Surrogate-model predictions for known or invented materials (not simulated directly):

With ML-r2SCAN with HSE06 band edges, we obtain for the MoNi$_{4}$/GaN(000$\bar{1}$) interface (remark: this method failed a lab check) an electron barrier of 1.2 eV.

With ML-r2SCAN with HSE06 band edges, we obtain for ZrMo2 on ZnO(000-1) (remark: this method failed a lab check) an electron barrier of 0.1 eV.